Compound & Space group & Case & Method & Remark & Result \\
\hline
NaYGe2O6(31-2) surface & C2/c, No. 15 & - & ML-r2SCAN & - & E_vac − E_VBM 6.67 eV \\
CdSn4Te5 & R-3m, No. 166 & - & ML-r²SCAN+rVV10 & - & bulk modulus B 48.3 GPa \\
Y2Ni(SO4)2(TeO3)2 & P-1, No. 2 & absolute temperature 300 K & ML-r²SCAN+U & - & phonon thermal conductivity of the isotopically pure crystal 1.72 W/(m·K) \\
KMnHP3O10 & P-1, No. 2 & - & ML-r²SCAN+U & - & G 27.3 GPa \\
Sc3Ni2Al4 & P-6, No. 174 & - & ML-r2SCAN & - & unscreened plasma frequency 3.01 eV \\
KBa2HfTaO7(001) surface & P4/mmm, No. 123 & - & ML-r2SCAN & - & E_vac − E_VBM 3.89 eV \\
Hf5Ga3/InAs(001) Schottky junction & - & - & ML-r2SCAN & - & specific interface energy γi -0.21 J/m² \\
NbSi3–a-SiO2 interface & - & - & ML-r2SCAN & a learned potential made the glass & unrelaxed Wad 0.53 J/m² \\